- LiSiBO4 [P-1, no. 2], (0 0 1) facet: ML-r2SCAN valence band maximum below the vacuum level 7.37 eV
- Ba2HfS4 [I4/mmm], (310) surface: ML-r2SCAN valence band maximum below the vacuum level 4.99 eV